# Neural-network predictions for possibly hypothetical materials (not first-principles results)

crystal & space group & functional & refraction index \\
\hline
orthorhombic SmCsGeSe$_{4}$ & P2$_{1}$2$_{1}$2$_{1}$ & ML-r2SCAN and r2SCAN+rVV10 & 2.28 \\
tetragonal Ni$_{2}$SrCa$_{6}$O$_{9}$ & I4mm & ML-PBEsol+U, on the structure from r2SCAN+U, of the electrons alone, at long wavelengths & 2.10 \\